Properties predicted by machine learning (not calculations)

Calculations on the (2-1-13) surface of Rb5VS4F2 (P3112) (from the bulk band edges) with ML-r2SCAN yield an ionization energy of 4.06 eV. Calculations on a (001)-oriented surface of YCdInTe3 (Cmcm, #63) (from the bulk band edges) with ML-HSE06 yield an ionization energy of 4.94 eV. Calculations on a (01-12)-oriented surface of RaAlGaSeS3 (R3, #146) (from the bulk band edges) with ML-HSE06 yield an ionization energy of 6.39 eV. With ML-HSE06, we obtain for a (10-2)-oriented surface of Cs3Ac(AsO4)2 (P2_1, #4) (from the bulk band edges) an ionization energy of 6.11 eV. Calculations on the (011) surface of AlRhSe3 (Pnma) (from the bulk band edges) with ML-HSE06 yield an ionization energy of 6.01 eV. Calculations on the (001) surface of SrBiSe2F (P4/nmm) (from the bulk band edges) with ML-HSE06 yield an ionization energy of 5.64 eV. Calculations on the (110) surface of C15H18O2 (P-1) (from the bulk band edges) with ML-r2SCAN yield an ionization energy of 5.47 eV. With ML-r2SCAN, we obtain for a (110)-oriented surface of YP3O9 (C222_1, #20) (from the bulk band edges) an ionization energy of 7.76 eV. Calculations on a (10-1)-oriented surface of Mg3Ge2As4 (P2_1/c, #14) (from the bulk band edges) with ML-HSE06 yield an ionization energy of 4.84 eV. Calculations on a (111)-oriented surface of Bi2Cu5B4O14 (P-1, #2) (from the bulk band edges) with ML-HSE06 yield an ionization energy of 6.50 eV. With ML-HSE06, we obtain for a (001)-oriented surface of La3Si3Br2N6F (Imma, #74) (from the bulk band edges) an ionization energy of 6.62 eV. With ML-HSE06, we obtain for a (01-15)-oriented surface of Ag2NaAlF6 (R-3m, #166) (from the bulk band edges) an ionization energy of 7.96 eV. With ML-HSE06, we obtain for a (001)-oriented surface of BaSi6N8 (Imm2, #44) (from the bulk band edges) an ionization energy of 5.51 eV. With ML-HSE06, we obtain for a (001)-oriented surface of Na2TiMoO6 (C2, #5) (from the bulk band edges) an ionization energy of 6.45 eV. Calculations on a (111)-oriented surface of Ca4MnO5 (C2/m, #12) (from the bulk band edges) with ML-HSE06 yield an ionization energy of 4.03 eV. With ML-HSE06, we obtain for a (001)-oriented surface of Rb2CuAsO4 (P2_1/m, #11) (from the bulk band edges) an ionization energy of 4.30 eV. Calculations on a (411)-oriented surface of GeO2 (I4_1/amd, #141) (from the bulk band edges) with ML-r2SCAN yield an ionization energy of 8.78 eV. With ML-r2SCAN+U, we obtain for a (100)-oriented surface of Cu2Mg3O5 (C2/m, #12) (from the bulk band edges) an ionization energy of 4.78 eV. Calculations on a (001)-oriented surface of CaSnO3 (P-1, #2) (from the bulk band edges) with ML-HSE06 yield an ionization energy of 6.88 eV. With ML-HSE06, we obtain for the (101) surface of SrZrGe2O7 (C2) (from the bulk band edges) an ionization energy of 8.32 eV. With ML-HSE06, we obtain for a (110)-oriented surface of LiTaO3 (P4/mbm, #127) (from the bulk band edges) an ionization energy of 7.89 eV. With ML-HSE06, we obtain for a (10-10)-oriented surface of Ca2Co3Ni4Ru3O18 (P321, #150) (from the bulk band edges) an ionization energy of 6.56 eV. With ML-HSE06, we obtain for a (10-14)-oriented surface of CdTi4(PO4)6 (R-3, #148) (from the bulk band edges) an ionization energy of 8.89 eV. Calculations on a (100)-oriented surface of BaH2SnSe4 (I-42m, #121) (from the bulk band edges) with ML-r2SCAN+rVV10 yield an ionization energy of 5.91 eV. With ML-HSE06, we obtain for the (010) surface of Rb3K(BF4)4 (P21/m) (from the bulk band edges) an ionization energy of 10.52 eV. With ML-HSE06, we obtain for a (11-20)-oriented surface of Ga3AlTeSe3 (P3m1, #156) (from the bulk band edges) an ionization energy of 5.31 eV. Calculations on a (001)-oriented surface of C4H16I4N2O2Pb (P2_1/c, #14) (from the bulk band edges) with ML-HSE06 yield an ionization energy of 5.82 eV. With ML-HSE06, we obtain for a (010)-oriented surface of gamma-SbCu3S3 (from the bulk band edges) an ionization energy of 5.93 eV. With ML-r2SCAN, we obtain for a (0001)-oriented surface of Sr3MgNb2O9 (P-3m1, #164) (from the bulk band edges) an ionization energy of 4.15 eV. With ML-HSE06, we obtain for the (100) surface of BSe (Fmm2) (from the bulk band edges) an ionization energy of 5.60 eV. Calculations on a (001)-oriented surface of La2Zr2O7 (C2/m, #12) (from the bulk band edges) with ML-HSE06 yield an ionization energy of 6.75 eV. With ML-r2SCAN+rVV10, we obtain for the (110) surface of Zn3Sn2P4Te (Cmc21) (from the bulk band edges) an ionization energy of 5.05 eV.